Approximate values from a learned model for known or invented materials:

We ran ML-DFT-HSE06 on Sr3P4 (space group Fdd2) and found that its predicted energy gap is 1.43 eV.

We ran ML-DFT-HSE06 on Li6Zn3Cu4SeF25 (space group P-1) and found that its predicted energy gap is 0.61 eV.

We ran ML-DFT-HSE06 on K3Cr(OH)6 (space group R-3c) and found that its predicted energy gap is 4.69 eV.

We ran ML-DFT-HSE06 on KAgSe2 (space group C2/c) and found that its predicted energy gap is 1.31 eV.

We ran ML-DFT-HSE06 on CuSCl (space group Pmm2) and found that its predicted energy gap is 0.37 eV.

We ran ML-DFT-HSE06 on C14H12ZnMg4O4 (space group P21/c) and found that its predicted energy gap is 4.45 eV.

We ran ML-DFT-HSE06 on rubidium magnesium chloride (space group P-1) and found that its predicted energy gap is 6.38 eV.

We ran ML-G0W0 with spin-orbit coupling on InGa3(BiO3)4 (space group P21/c) and found that its predicted energy gap is 3.89 eV.

We ran ML-DFT-HSE06 on Ag6O(SeO4)2 (space group Fm-3m) and found that its predicted energy gap is 1.05 eV.

When Bi4TiSi2O12 (space group I-42d) is calculated with ML-DFT-HSE06, the predicted energy gap is 4.57 eV.

We ran ML-DFT-HSE06 on RbAmSe4 (space group P4/nbm) and found that its predicted energy gap is 0.94 eV.

We ran ML-DFT-HSE06 on CuPdO2 (space group P1) and found that its predicted energy gap is 1.72 eV.

When BaScNiSe3 (space group P-1) is calculated with ML-DFT-HSE06, the predicted energy gap is 1.21 eV.

When Be3Zn3Cd2Te8 (space group P-4m2) is calculated with ML-HSEsol, the predicted energy gap is 2.34 eV.

When SrAg2As (space group R-3m) is calculated with ML-DFT-HSE06, the predicted energy gap is 0.00 eV.

When BaUBiSb6Se (space group P-3m1) is calculated with ML-DFT-HSE06, the predicted energy gap is 0.00 eV.

When RbKVO2(O2) (space group Cc) is calculated with ML-DFT-HSE06, the predicted energy gap is 3.96 eV.

When RbAgCaCl4 (space group C2/c) is calculated with ML-DFT-HSE06, the predicted energy gap is 4.79 eV.

We ran ML-DFT-HSE06 on FrCeTl3Se4 (space group R3) and found that its predicted energy gap is 1.47 eV.

We ran ML-DFT-HSE06 on gadolinium pyrogermanate (space group P41212) and found that its predicted energy gap is 5.66 eV.

We ran ML-DFT-HSE06 on Sr7ZnGe16O40 (space group P1) and found that its predicted energy gap is 4.53 eV.

When C15H9ClO3 (space group P-1) is calculated with ML-DFT-HSE06, the predicted energy gap is 3.12 eV.

We ran ML-GW (G0W0@r²SCAN) on C6H6NNaO3S (space group P21/c) and found that its predicted energy gap is 5.80 eV.

We ran ML-DFT-HSE06 on Pb7MgRu8O24 (space group Pm-3m) and found that its predicted energy gap is 0.00 eV.

When Pd5P8S2 (space group Amm2) is calculated with ML-DFT-HSE06, the predicted energy gap is 0.98 eV.

When Ge3PbO8 (space group P3221) is calculated with ML-DD-r²SCANH with spin-orbit coupling, the predicted energy gap is 4.89 eV.

We ran ML-DFT-HSE06 on CaSc2Sb2O7 (space group R-3c) and found that its predicted energy gap is 4.00 eV.

We ran ML-DFT-HSE06 on Li15Zr16O48 (space group R3) and found that its predicted energy gap is 1.48 eV.

We ran ML-DD-RSH-CAM with spin-orbit coupling on Na2MgSe2 (space group P42/nmc) and found that its predicted energy gap is 4.07 eV.

When Sr2RhSbS6 (space group P21/c) is calculated with ML-DFT-HSE06, the predicted energy gap is 1.16 eV.

When Ta63ReN64 (space group I4/mmm) is calculated with ML-DFT-HSE06, the predicted energy gap is 0.00 eV.

When Sr3Al2O3(FeO3)2 (space group P-3m1) is calculated with ML-DD-r²SCANH with spin-orbit coupling, the predicted energy gap is 4.31 eV.